Values estimated by a neural network for materials that may not exist (not simulated directly):

CsYHf9O23 (P1), (112) surface by ML-r²SCAN+rVV10 → ionization energy 5.74 eV